According to ML-DFT (r2SCAN), the (10-1) surface of Li3PdGa3O8 [Cm] has an ionization energy of 5.84 eV.

At the ML-r²SCAN+rVV10 with HSE06 band edges level, BaZrO3(110) on Ca2SnO4(010) shows a barrier height for holes going from the film to the substrate of 0.21 eV.

According to ML-r²SCAN+rVV10, amorphous Zn72In13Se9P6 oxide (remark: a learned potential made the glass) has a mass density of 5.43 g cm⁻³.

According to ML-r²SCAN with HSE06 band edges, dysprosium on the lanthanum site in FLaO [P4/nmm, No. 129] (under the most favorable growth conditions for the defect) (remark: further charges may be stable) has a ΔH_f (E_F = E_VBM + E_g/2) of 0.27 eV.

At the ML-DFT (r2SCAN) level, Hf3Cu2SnBiS10 [R-3] shows an E_form of -1.11 eV per atom.

According to ML-DFT (r2SCAN), Tm2Ni2Al [Immm] (remark: 4f levels left out) has a predicted bandgap energy of 0.00 eV.

At the ML-hybrid DFT (HSE06) level, Co2FeMnS4 [I-4, No. 82] shows a predicted bandgap energy of 1.96 eV.

At the ML-r²SCAN+rVV10 level, the NbN(100)/WS2 monolayer junction shows an unrelaxed work of separation W_sep of 1.01 J/m^2.

At the ML-r²SCAN+rVV10 level, the (11-20) facet of Br6CaCs4 [R-3c, No. 167] (from the bulk band edges) shows an ionization energy of 5.92 eV.

According to ML-DFT (r2SCAN), the (111) facet of CoMn4V3 [P4/mmm, No. 123] has a workfunction of 4.06 eV.

At the ML-r²SCAN+rVV10 level, Pr(0001) grown on Nb2C(100) (remark: this method failed a lab check) shows a work of separation (WoS) of 2.97 J/m^2.

According to ML-HSE06 + spin-orbit coupling, In0.8125Al0.1875As0.625Sb0.375/In0.1875Al0.8125As0.9375Sb0.0625, strained to InP (001) (remark: this method failed a lab check) has a barrier height for holes going from the first layer to the second layer of 0.75 eV.

According to ML-r²SCAN+rVV10, a-(Al2O3)0.818(ZrO2)0.182 (remark: a learned potential made the glass) has an E_form of -3.28 eV per atom.

According to ML-r²SCAN+rVV10, the (011) surface of KBaPS4 [P21/m] has an ionization energy of 5.00 eV.

According to ML-DFT (r2SCAN), Co4MnTi5 [P4/mmm, No. 123] has a plasma energy of 3.64 eV.

At the ML-r²SCAN with HSE06 band edges level, Pb on a CdS(10-10) substrate (remark: this method failed a lab check) shows a Schottky barrier Φ_n of 0.25 eV.

At the ML-DFT (r2SCAN) level, a-Ge14As23Te63 (at.%) (remark: a learned potential made the glass) shows a static relative permittivity of 23.9.

According to ML-hybrid DFT (HSE06), CrF6Fr2K [P-1, No. 2] has a predicted bandgap energy of 5.67 eV.

According to ML-DFT (r2SCAN), Hf2SnO6 [P-1] has a conduction-band effective mass of 0.57 mₑ.

According to ML-DFT (r2SCAN), F2N3ScZr2 [Cmcm, No. 63] has a hole mass of 0.76 mₑ.

At the ML-DFT (r2SCAN) level, the (100) facet of Ca5GeP2 [Pnma, No. 62] shows a surface energy of 0.71 J/m^2.

According to ML-DFT (r2SCAN), the (010) surface of ZnMnSeS [C2/m] has a surface energy of 0.45 J/m^2.

At the ML-r²SCAN on a learned potential's paths level, Nb migration by the vacancy mechanism in Nb [P63/mmc] (path: the easiest) shows a migration energy barrier of 0.42 eV.

At the ML-DFT (r2SCAN) level, Ni in dilute solid solution in In [I4/mmm, No. 139] shows a solution energy relative to the elemental solute of 0.95 eV.